Ge3 Pd2 [P-3m1], (0001) surface
functional: ML-r²SCAN+rVV10
surface energy: 0.94 J/m²

Hf2 Mg1 Sc4 [R-3m], (0001) surface
functional: ML-DFT (r2SCAN)
surface energy: 1.24 J/m²

Ge2 Sc1 Ta2 [P4/mbm], (100) surface
functional: ML-DFT (r2SCAN)
surface energy: 2.02 J/m²

Au1 Sc1 Zr1 [Pnma], (210) surface
functional: ML-DFT (r2SCAN)
surface energy: 1.55 J/m²

Al1 Cr4 Mn1 [P4/mmm], (112) surface
functional: ML-DFT (r2SCAN)
surface energy: 2.16 J/m²

K2 Te4 Ti1 Zn1 [I-42m], (301) surface
functional: ML-r²SCAN+rVV10
surface energy: 0.37 J/m²

O5 Pd2 Sr3 [Immm], (001) surface
functional: ML-DFT (r2SCAN)
surface energy: 0.74 J/m²

Gd1 La2 O3 [Immm], (110) surface
functional: ML-DFT (r2SCAN)
surface energy: 0.96 J/m²

Pd1 Si6 Sr2 [Cmce], (131) surface
functional: ML-DFT (r2SCAN)
surface energy: 0.91 J/m²

O7 Pb2 Tm2 [Fd-3m], (211) surface
functional: ML-DFT (r2SCAN)
surface energy: 1.40 J/m²

Ag1 Cu1 Zn6 [Pmm2], (110) surface
functional: ML-DFT (r2SCAN)
surface energy: 0.99 J/m²

BiInO3 [Cmc21], (100) surface
functional: ML-r²SCAN+U
surface energy: 0.79 J/m²